crystal, symmetry, case, method, remark, result
Ag₂BeGeSe₄, "I-4, no. 82", F_Se defect, ML-DFT-HSE06, further charges may be stable, (0/-1) charge transition level above the VBM 0.78 eV
HgCrTeO₆, "P312, no. 149", -, ML-DFT-r2SCAN, -, K0 121 GPa
"melt-quenched amorphous Fe–Zr–B (45 at.% Fe, 43 at.% Zr and 12 at.% B)", -, -, ML-DFT-r2SCAN, a learned potential made the glass, mass per unit volume 6.89 g/cm^3
ZnTe(001) contacted by TiOs, -, -, ML-DFT-r2SCAN, -, specific interface energy γi 1.32 J/m²
interface between Al(111) and NaCl(110), -, -, ML-r2SCAN+rVV10, this method failed a lab check, work of separation 0.32 J/m²
interface between Nb(110) and Sr-ended SrZrO₃(010), -, -, ML-r2SCAN+rVV10 with HSE06 band edges, -, Schottky barrier to the conduction band 0.86 eV
CuZn2AlSe4, Cm, "Zn and Cu on each other's sites, charge: 0", ML-r2SCAN+rVV10, -, close anti-site pair energy 0.06 eV
amorphous Ge₂Er₂O₇ deposited on GaN, -, -, ML-r2SCAN with hybrid band edges, a learned potential made the glass; this method failed a lab check; 4f levels left out, conduction band offset (Ge₂Er₂O₇ relative to GaN) 1.35 eV